Estimated by a model fitted to DFT

1. P63/mmc SrIn2P2(0001) on P21/m HfSe3(10-1): surrogate r2SCAN+rVV10 work of separation W_sep 1.14 J m⁻²
2. WSe2(0001) [P6_3/mmc]/GaSb(110) [F-43m]: surrogate r2SCAN+rVV10 work of separation W_sep 0.23 J m⁻²
3. Pm-3n V3Si(111) on R-3 CaPdF6(01-12): surrogate r2SCAN+rVV10 (remark: this method failed a lab check: work of separation) work of separation W_sep 5.36 J m⁻²
4. W2C(010) [Pbcn]/CoB(001) [Pnma]: surrogate r2SCAN+rVV10 work of separation W_sep 5.1 J m⁻²
5. YGe3(010) [Cmcm]/SnSe2(0001) [P-3m1]: surrogate r2SCAN+rVV10 (remark: this method failed a lab check: work of separation) work of separation W_sep 2.19 J m⁻²
6. YSi2(101) [I4_1/amd]/Pb2O3(100) [P2_1/c]: surrogate r2SCAN+rVV10 (remark: this method failed a lab check: work of separation) work of separation W_sep 2.73 J m⁻²
7. Zn(0001) [P6_3/mmc]/TbHg(111) [Pm-3m]: surrogate r2SCAN+rVV10 work of separation W_sep 1.87 J m⁻²
8. LaSF(101) [P4/nmm]/LiF(100) [Fm-3m]: surrogate r2SCAN+rVV10 work of separation W_sep 0.25 J m⁻²
9. Fm-3m PaAs(100) on P-421m BaS3(100): surrogate r2SCAN+rVV10 (remark: this method failed a lab check: work of separation) work of separation W_sep 1.9 J m⁻²
10. VRh3(100) [Pm-3m]/YScO3(100) [Pnma]: surrogate r2SCAN+rVV10 (remark: this method failed a lab check: work of separation) work of separation W_sep 2.23 J m⁻²
11. TiC(100) [Fm-3m]/Ni3P(100) [I-4]: surrogate r2SCAN+rVV10 work of separation W_sep 3.19 J m⁻²
12. MoN-ended MoN(11−20) (δ-MoN type)/Al3Sc(111) interface: surrogate r2SCAN+rVV10 (remark: this method has passed no lab check, and failed one on pairs that react) work of separation W_sep 3.51 J m⁻²
13. Ta2AlC(0001) [P6_3/mmc]/Co2MnAl(100) [Fm-3m]: surrogate r2SCAN+rVV10 work of separation W_sep 5.05 J m⁻²
14. SrPd2(100) [Fd-3m]/Zr3O(10-11) [R-3c]: surrogate r2SCAN+rVV10 work of separation W_sep 2.89 J m⁻²
15. P63/mcm Sc5Ge3(10-10) on Cmcm ScGe2(010): surrogate r2SCAN+rVV10 work of separation W_sep 2.97 J m⁻²
16. Ba3SnO(110) [Pm-3m]/AlGaAs2(112) [P-4m2] [zincblende (110)]: surrogate r2SCAN+rVV10 (remark: this method failed a lab check: work of separation) work of separation W_sep 0.96 J m⁻²
17. Ce(111) on NaTaO3(010) (orthorhombic perovskite structure): surrogate r2SCAN+rVV10 (remark: this method failed a lab check: a work of adhesion's change between two substrates) work of separation W_sep 1.15 J m⁻²
18. Pm-3m CoAl(100) on I4/mmm BaO2(001): surrogate r2SCAN+rVV10 (remark: this method failed a lab check: work of separation) work of separation W_sep 4.07 J m⁻²
19. TaN(001) (rock salt structure)/Co(0001) interface: surrogate r2SCAN+rVV10 (remark: this method has passed no lab check, and failed one on pairs that react) work of separation W_sep 3.92 J m⁻²
20. Ti3Se4(11-20) [P6_3/m]/PdGa(100) [P2_13]: surrogate r2SCAN+rVV10 work of separation W_sep 0.75 J m⁻²
21. K2PtCl6(110) [Fm-3m]/BaSnO3(110) [Pm-3m]: surrogate r2SCAN+rVV10 work of separation W_sep 0.36 J m⁻²
22. Tc(10-10) [P6_3/mmc]/Nd2O2Te(103) [I4/mmm]: surrogate r2SCAN+rVV10 (remark: this method failed a lab check: work of separation) work of separation W_sep 1.81 J m⁻²
23. Fe(110) [Im-3m]/CuSbS2(100) [Pnma]: surrogate r2SCAN+rVV10 (remark: this method failed a lab check: work of separation) work of separation W_sep 2.64 J m⁻²
24. P-6m2 TaN(10-10) on P4/mmm TaRu(101): surrogate r2SCAN+rVV10 work of separation W_sep 3.27 J m⁻²